ML estimates for known or invented materials (not first-principles results):

Q: What does ML-DFT (r2SCAN) give for La3RuMg3Zr2 (space group P-62m)?
A: The resistivity times mean free path along best axis is 16.1 ×10⁻¹⁶ Ω m².

Task: estimate the ML-DFT (r2SCAN) result for Sc12Ga9Hg2Pt3 (space group P4mm).
Answer: resistivity times mean free path along best axis 18.1 ×10⁻¹⁶ Ω m²

Task: estimate the ML-DFT (r2SCAN) result for orthorhombic Ta<sub>4</sub>Be<sub>3</sub>GaRh<sub>4</sub> (space group Immm).
Answer: resistivity times mean free path along best axis 9.4 ×10⁻¹⁶ Ω m²

Task: estimate the ML-DFT (r2SCAN) result for hexagonal Mg<sub>3</sub>Pd<sub>5</sub>Ag (space group P6<sub>3</sub>/mcm).
Answer: resistivity times mean free path along best axis 12.7 ×10⁻¹⁶ Ω m²

Task: estimate the ML-DFT (r2SCAN) result for tetragonal Sr<sub>4</sub>TiRuO<sub>8</sub> (space group P4/mmm).
Answer: resistivity times mean free path along best axis 32.7 ×10⁻¹⁶ Ω m²

Task: estimate the ML-r2SCAN+rVV10 result for monoclinic Rh<sub>2</sub>Si<sub>2</sub>Se (space group P2<sub>1</sub>/c).
Answer: resistivity times mean free path along best axis 27.3 ×10⁻¹⁶ Ω m²

Task: estimate the ML-DFT (r2SCAN) result for monoclinic Sr<sub>2</sub>Ga<sub>4</sub>CoB<sub>3</sub> (space group P2<sub>1</sub>).
Answer: resistivity times mean free path along best axis 21.9 ×10⁻¹⁶ Ω m²

Q: What does ML-DFT (r2SCAN) give for monoclinic Mn<sub>3</sub>Cd<sub>3</sub>Pd<sub>9</sub>Au (space group Cm)?
A: The resistivity times mean free path along best axis is 17.2 ×10⁻¹⁶ Ω m².

Task: estimate the ML-DFT (r2SCAN) result for orthorhombic HfPd<sub>4</sub> (space group Pnma).
Answer: resistivity times mean free path along best axis 20.2 ×10⁻¹⁶ Ω m²

Task: estimate the ML-DFT (r2SCAN) result for orthorhombic Hf<sub>3</sub>Ti<sub>2</sub>Pt<sub>3</sub> (space group Immm).
Answer: resistivity times mean free path along best axis 10.0 ×10⁻¹⁶ Ω m²

Task: estimate the ML-DFT (r2SCAN) result for tetragonal Ba<sub>2</sub>Ca<sub>2</sub>Ir<sub>3</sub>Rh (space group P4/mmm).
Answer: resistivity times mean free path along best axis 15.5 ×10⁻¹⁶ Ω m²

Task: estimate the ML-DFT (r2SCAN) result for tetragonal YScPd<sub>5</sub>Ge<sub>2</sub> (space group P4/mmm).
Answer: resistivity times mean free path along best axis 19.7 ×10⁻¹⁶ Ω m²

Q: What does ML-DFT (r2SCAN) give for orthorhombic In<sub>2</sub>Ta<sub>4</sub>Hf (space group Cmmm)?
A: The resistivity times mean free path along best axis is 7.8 ×10⁻¹⁶ Ω m².

Q: What does ML-DFT (r2SCAN) give for Ag2NiBS4 (space group I-4)?
A: The resistivity times mean free path along best axis is 102 ×10⁻¹⁶ Ω m².

Q: What does ML-DFT (r2SCAN) give for Y2CuZn3 (space group Pmm2)?
A: The resistivity times mean free path along best axis is 9.2 ×10⁻¹⁶ Ω m².

Q: What does ML-DFT (r2SCAN) give for ScIr3Ge2 (space group P6/mmm)?
A: The resistivity times mean free path along best axis is 6.38 ×10⁻¹⁶ Ω m².

Q: What does ML-DFT (r2SCAN) give for tetragonal LaRh<sub>2</sub>AlP (space group I4mm)?
A: The resistivity times mean free path along best axis is 12.7 ×10⁻¹⁶ Ω m².

Q: What does ML-DFT (r2SCAN) give for Y2Rh3Pd5 (space group C2/c)?
A: The resistivity times mean free path along best axis is 13.6 ×10⁻¹⁶ Ω m².

Task: estimate the ML-r2SCAN+rVV10 result for trigonal LaYCu<sub>2</sub>Bi<sub>4</sub> (space group P3c1).
Answer: resistivity times mean free path along best axis 25.5 ×10⁻¹⁶ Ω m²

Q: What does ML-DFT (r2SCAN) give for NbV2Pd9 (space group P4/mmm)?
A: The resistivity times mean free path along best axis is 18.7 ×10⁻¹⁶ Ω m².

Task: estimate the ML-DFT (r2SCAN) result for monoclinic Sr<sub>3</sub>CaInSi<sub>4</sub> (space group P2<sub>1</sub>/c).
Answer: resistivity times mean free path along best axis 43.5 ×10⁻¹⁶ Ω m²

Q: What does ML-DFT (r2SCAN) give for Co2Rh3 (space group C2/m)?
A: The resistivity times mean free path along best axis is 6.52 ×10⁻¹⁶ Ω m².

Task: estimate the ML-DFT (r2SCAN) result for orthorhombic CaNi<sub>5</sub>P<sub>2</sub> (space group Immm).
Answer: resistivity times mean free path along best axis 12.5 ×10⁻¹⁶ Ω m²

Q: What does ML-DFT (r2SCAN) give for tetragonal La<sub>2</sub>ZnIn<sub>4</sub>Mg<sub>3</sub> (space group P-4m2)?
A: The resistivity times mean free path along best axis is 22.1 ×10⁻¹⁶ Ω m².